Output of a DFT surrogate:

| compound | symmetry | theory | result |
|---|---|---|---|
| Fe4CoPd3 | #229 | ML-r2SCAN | plasma frequency 6.42 eV |
| LaInAg4Sb2Se8 | #47 | ML-r2SCAN | plasma frequency 1.35 eV |
| PrTiGe4MoRh8 | #123 | ML-r2SCAN | plasma frequency 3.06 eV |
| ZrBe5V2 | #139 | ML-r2SCAN | plasma frequency 2.93 eV |
| PrMn4Al10Au3 | #51 | ML-r2SCAN | plasma frequency 2.33 eV |
| TiNbVZn | #99 | ML-r2SCAN | plasma energy in r2SCAN 3.16 eV |
| Zr4InAs | P4/mcc | ML-r2SCAN | plasma frequency 2.98 eV |
| HfTi2Pd6 | #12 | ML-r2SCAN | plasma frequency 3.07 eV |